ML-r²SCAN gives monoclinic Rb2WS4 (rubidium tetrathiotungstate) (space group C2/m, no. 12) (300 K) an isotopically pure lattice thermal conductivity of 0.50 W/mK.
ML-r²SCAN predicts that tetragonal Ti5In2Al (space group I4/mmm, no. 139) has a formation energy from the elements of -0.27 eV/atom.
ML-r2SCAN+rVV10 predicts that the monoclinic CuC6O4N6H4 (010) surface (space group P2_1/c, no. 14) has a VBM depth below vacuum of 6.75 eV.
ML-r2SCAN with hybrid band edges gives amorphous Sb0.8Al0.2O2.3 on 4H-SiC (remark: a learned potential made the glass; this method failed a lab check) a CBO (Sb0.8Al0.2O2.3 relative to 4H-SiC) of -1.12 eV.
ML-r2SCAN+rVV10 with HSE06 band edges predicts that Pnma Ir2Si(010) on Fm-3m SrO(100) (remark: this method failed a lab check) has a Schottky barrier Φn of 1.97 eV.
ML-r²SCAN gives YPd3 on AlSb(001) a specific interfacial energy of 0.03 J/m².
ML-r2SCAN+rVV10 gives Y5AgAu4 (space group P4/mmm) a formation energy from the elements of -0.79 eV/atom.
ML-r²SCAN gives the monoclinic Li2Mg2UHgS6 (010) surface (space group Cm, no. 8) (from the bulk band edges) a VBM depth below vacuum of 5.09 eV.
ML-r²SCAN gives orthorhombic In3CoSnPt6 (space group Pmm2, no. 25) a predicted band gap Eg of 0.00 eV.
ML-r²SCAN gives the InGaP2(110)–Ta3Sn interface a specific interfacial energy of 0.45 J/m².
ML-r2SCAN+rVV10 with HSE06 band edges predicts that ML MoSSe (Se side down) contacted by NbSe2 (remark: this method failed a lab check) has a Schottky barrier Φn of 1.73 eV.
an ML model of a dielectric-dependent hybrid with spin–orbit coupling gives a β-AlGa0.75In0.25O3/β-Al0.25In0.25Ga1.5O3 heterostructure (substrate: β-In2O3(010)) (remark: this method failed a lab check) a VBO (β-AlIn0.25Ga0.75O3 relative to β-Al0.25In0.25Ga1.5O3) of -0.09 eV.
ML-HSE predicts that rhombohedral ordered Zn0.5Cd0.5Te0.5Se0.5 (space group R3m, no. 160) has a high-frequency relative permittivity of 6.69.
ML-r²SCAN predicts that Ca3La9Sc2In6 (space group R-3m) has a plasma frequency ωp of 1.51 eV.
ML-r2SCAN+rVV10 predicts that Pm-3m NiAl(110) grown on P-43n Ag3PO4(110) (remark: this method failed a lab check) has an interface separation energy of 1.98 J/m².
ML-r²SCAN predicts that hexagonal Mg2RhCu3 (space group P6_3/mmc, no. 194) has a bulk modulus B of 118 GPa.
ML-r²SCAN predicts that triclinic La11RuF36 (space group P1, no. 1) has a bulk modulus B of 83 GPa.
ML-r²SCAN predicts that CuAl5S8 thiospinel (remark: without LO-TO splitting) has a highest Γ-point phonon frequency of 466 cm-1.
ML-HSE predicts that the orthorhombic Ba4FeAsO8 (010) surface (space group Cmmm, no. 65) (from the bulk band edges) has a VBM depth below vacuum of 3.60 eV.
ML-r2SCAN+rVV10 with HSE06 band edges predicts that In_i in orthorhombic ordered In0.2Al0.8As (space group Imm2, no. 44) (defect formation energy minimized over growth conditions) (remark: further charges may be stable) has a ΔHf (EF = E_VBM + Eg/2) of 3.36 eV.
ML-r2SCAN+rVV10 gives amorphous ZnSrOx (Zn:Sr = 52:48) (remark: a learned potential made the glass) a Young modulus of 63 GPa.
ML-HSE predicts that triclinic B3PAt5O16 (space group P-1, no. 2) has a high-frequency relative permittivity of 4.31.
ML-r2SCAN+rVV10 predicts that amorphous C0.55B0.45 (ρ = 2.718 g/cm³) (remark: a learned potential made the glass) has a formation energy E_f of 0.43 eV/atom.
ML-r²SCAN predicts that Tl in the Au matrix (T = 800 K) has a grain boundary segregation free energy of -0.37 eV.
ML-r2SCAN with hybrid band edges gives amorphous Ge0.9Al0.1O1.95 on monolayer WSe2 (remark: a learned potential made the glass; this method failed a lab check) a CBO (Ge0.9Al0.1O1.95 relative to WSe2) of -0.05 eV.
ML-r2SCAN+rVV10 gives P6_3/mmc Na3As(0001) grown on P-3m1 ZrS2(0001) (remark: this method failed a lab check) an interface separation energy of 0.61 J/m².
ML-r2SCAN+D3 predicts that amorphous Ga0.85As0.15 (remark: a learned potential made the glass) has a predicted band gap Eg excluding band-tail states of 1.71 eV.
ML-r²SCAN gives amorphous Si0.57Sc0.34Al0.05Y0.04O1.78 (remark: a learned potential made the glass) an energy of formation of -3.20 eV/atom.
ML-HSE06 with spin–orbit coupling predicts that an In0.3125Ga0.6875As0.8125Sb0.1875/In0.0625Al0.75Ga0.1875As0.5P0.5 heterostructure (substrate: Zn0.375Cd0.625Se(001)) (remark: this method failed a lab check) has a CBO (In0.0625Al0.75Ga0.1875As0.5P0.5 relative to In0.3125Ga0.6875As0.8125Sb0.1875) of 0.43 eV.
ML-r2SCAN+rVV10 predicts that triclinic Se12H7N3OZr (space group P-1, no. 2) has a hole effective mass mh* of 2.87 mₑ.
ML-r2SCAN with HSE06's shift predicts that amorphous P0.82Al0.14Sc0.04Ox (remark: a learned potential made the glass; this method failed a lab check) has a predicted Tauc band gap of 7.12 eV.
ML-r²SCAN predicts that BaRhBi2 (space group P4/mmm) has a predicted band gap Eg of 0.00 eV.